Please note that all values here are machine-learned estimates of the indicated method's results, not actual calculations or measurements. Some random noise has been added.

For an interstitial Al atom at the buried interface of Ni₃Ge (Cu3Au type)-covered Si (111) (remark: an idealized interface), the ML-estimated r2SCAN segregation energy (dopant energy at the best interface site minus that inside the semiconductor) is about -2.82 eV.
The entry for one O atom in an interstitial position at the plane of contact between Au (fcc) and Si (111) (remark: an idealized interface) records the ML-estimated r2SCAN interfacial dopant segregation energy as about -0.47 eV.
The ML-estimated HSE06 number for the binding energy (positive if they attract) (between neutral defects) of Bi incorporated on the O sublattice paired with F in an interstitial position (Bi_O–F_i) in anatase (titanium(IV) oxide) is 2.6 eV.
For a system consisting of Ag (111) on OsO₂ (101) with N at a coverage of 0.62 ML where the two meet (remark: not checked against measurements), the ML-estimated r2SCAN relaxed work of separation (cost per unit area of detaching the film, with the impurity on the more favourable face) is 0.1 J m⁻².
For the Ti–Cl complex (Ti$_\text{i}$–Cl$_\text{i}$) in tungstenite (tungsten disulfide) (P6$_3$/mmc), the binding energy for neutral defects (energy cost of separating the pair) at the ML-estimated HSE06 level of theory is about 1.89 eV.
Checked the ML-estimated r2SCAN+rVV10 work of separation (relaxed separated slabs minus the joined interface, per unit area, with the impurity on its preferred side) for Al (111) on B-terminated TaB₂ (0001) with 5.2 N atoms per square nanometre between them (remark: this method has passed no lab check, and failed one on pairs that react) and got 1.6 J m⁻².
